Rough figures, taken from calculations and perturbed at random.

With the approximate r²SCAN functional, the energy with respect to the main interfacial site when substituting for nitrogen in the fourth atomic layer of GaN for interfacial N-site Bi in the AlN/GaN(0001) heterostructure (2.85×10¹⁴ cm⁻²) works out to about 0.0 eV.
At the approximate HSE level, the metastable (+2/+1) defect level above the top of the valence band for the (S_O + Gaᵢ) complex in monoclinic gallia is about 3.7 eV.
In the case of the ruthenium (101̄2) grain boundary co-doped with carbon (interstitial site 3) and sulfur (tight substitutional site), the per-defect segregation energy from approximate r²SCAN (Ansatz, on a learned potential's structure, grain ang: 15, mesh ang: 48, relaxed ang: 10) is -0.82 eV.
Approximate HSE | S migration by the vacancy mechanism in Al2O3 (R-3c, corundum, on O's site, paired with a vacancy of O, charge +2) | ΔEm for 3D migration | about 2.4 eV
In the approximate HSE description of O in place of N at the interface of Al0.25Ga0.75N on GaN(0001) (2.85×10¹⁴ per cm²), the segregation energy from bulk Al₀.₂₅Ga₀.₇₅N is about 0.00 eV.
The approximate r²SCAN prediction for the migration energy for two-dimensional diffusion in the (0 0 1) plane of Ni interstitial migration in zinc(II) oxide (2+ charge state, unpaired electrons: 2) is about 1.01 eV.
In approximate r²SCAN+rVV10 with HSE06 band edges, the band offset VBM(In₂Se₃-oct) − VBM(PdSe₂) associated with the 2D heterostructure PdSe₂/In2Se3-oct (remark: this method failed a lab check: barrier for holes) is -0.78 eV.
